Neural-network predictions for materials that may not exist.

When the interface of In0.125Al0.75Ga0.125Sb with InSb0.375P0.625, pseudomorphic on InAs(001) is calculated with ML-HSE06 + SOC (remark: this method failed a lab check), the electron barrier from the first layer into the second is -0.94 eV.